Ru(0001) on Si2N2O(010) (sinoite structure) | ML-r2SCAN+rVV10 with HSE06 band edges | n-SBH: 4.25 eV
Si0.46875Ge0.53125/Si0.84375Ge0.15625 heterojunction, (110) orientation, at the in-plane lattice constant of Si | ML-HSE06 with spin–orbit coupling (remark: this method failed a lab check) | conduction-band offset (Si0.84375Ge0.15625 minus Si0.46875Ge0.53125): -0.08 eV
Ir2 Nb4 O18 Si1 Ta2 in P-1 | ML-r2SCAN | formation enthalpy: -2.55 eV/atom
F1 K2 O4 Sr1 Ta1 (111) in Cmcm | ML-r2SCAN | ionization energy: 4.54 eV
a-Si26.4P4.2Li4.2O65.3 | ML-r2SCAN with HSE06's shift (remark: a learned potential made the glass; this method failed a lab check) | predicted optical band gap Eg from the Tauc plot: 7.57 eV
Lu2 O4 Sr1 in Cmcm | ML-r2SCAN | ε_inf: 3.93
Ba5Al2Si7 in C2/m | ML-r2SCAN | resistivity ρ at 300 K: 131 μΩ·cm
1L-SnO in contact with PtTe2 | ML-r2SCAN+rVV10 | unrelaxed work of adhesion: 0.22 J m-2
amorphous Si0.8Sc0.2O1.16N0.5 on top of GaN | ML-r2SCAN with hybrid band edges (remark: a learned potential made the glass; this method failed a lab check) | conduction band offset (Si0.8Sc0.2O1.16N0.5 relative to GaN): 2.98 eV
Pna21 MgGeN2(010) on I-42d CuInSe2(101) | ML-r2SCAN+rVV10 with HSE06 band edges | valence-band offset (MgGeN2 minus CuInSe2): -1.54 eV
Ca2GeB2O7 in P-421m, (201) surface, from the bulk band edges | ML-r2SCAN | ionization energy: 6.62 eV
Ba3 Ca16 N13 Rh3 Si3 in P-3m1 | ML-r2SCAN | K0: 70 GPa
Ag2CdSiTeSe3 in Cm | ML-r2SCAN+rVV10 (remark: without LO-TO splitting) | highest Γ-point phonon frequency: 406 cm⁻¹
Fe2 O7 Zn4 in Aea2 | ML-r2SCAN+U | shear modulus G: 37.8 GPa
Cd2 S1 in Pnma | ML-r2SCAN | formation enthalpy: -0.37 eV/atom
crystalline NbRu/amorphous Al2O3 interface, with 2 O/nm² at the interface | ML-r2SCAN (remark: a learned potential made the glass; this method failed a lab check) | EWF: 4.36 eV
Cr on Si(110), with segregated Mo | ML-r2SCAN with HSE06 band edges (remark: this method failed a lab check) | n-SBH: 0.44 eV
a-Zr11.8Ta8.6Ti6.6Y5.9O67.1 | ML-r2SCAN+rVV10 (remark: a learned potential made the glass) | E_form: -3.48 eV/atom
F7 Nb1 Sc1 in Cmcm | ML-HSE06 | ε_inf: 2.34
monolayer BiOCl on Cd(10-10) | ML-r2SCAN+rVV10 with HSE06 band edges (remark: this method failed a lab check) | n-SBH: -0.29 eV
GaP/Al0.8125Ga0.1875P heterojunction, (110) orientation, at the in-plane lattice constant of GaAs | ML-HSE06 with spin–orbit coupling (remark: this method failed a lab check) | conduction-band offset (Al0.8125Ga0.1875P minus GaP): -0.22 eV
Os3 Pd4 (0001) in R3 | ML-r2SCAN | r²SCAN ΔE_ads(S): -1.54 eV
Nb3Rh on Ga2AsSb(001) | ML-r2SCAN with HSE06 band edges (remark: this method failed a lab check) | n-SBH: 0.12 eV
Cr1 Dy1 Se6 Sr1 in P4/nbm | ML-DD-r2SCANH (remark: 4f levels left out) | predicted band gap Eg: 0.80 eV
Ag2 Sc3 (001) in P4/mmm | ML-RPBE | DFT (RPBE) adsorption energy for Cl*: -2.65 eV
bcc V, dilute Rh impurity | ML-r2SCAN | solution enthalpy referenced to the pure solute element: -1.70 eV
As4 Cd2 Ge1 in Pnma, H_i | an ML model of the study of a defect (r2SCAN, against HSE06's band edges) (remark: further charges may be stable) | defect formation energy at mid-gap under the most favorable growth conditions: 1.42 eV
B1 Li1 O5 S1 in P-1, Vac_O (q = 0), at the O-rich extreme | ML-r2SCAN | formation enthalpy: 2.92 eV
Bi3 Cu4 In1 O32 W8 in P-1 | ML-r2SCAN | formation enthalpy: -1.89 eV/atom
Au1 P3 W2 (0001) in P-6m2 | ML-RPBE | OH adsorption energy (RPBE): 0.24 eV
F6 K1 Pd1 Zn1 in Imma | ML-r2SCAN | hole eff. mass: 2.11 mₑ
Au4 Ba1 Cd2 in I4/mmm | ML-r2SCAN | resistivity ρ at 300 K: 20.0 μΩ·cm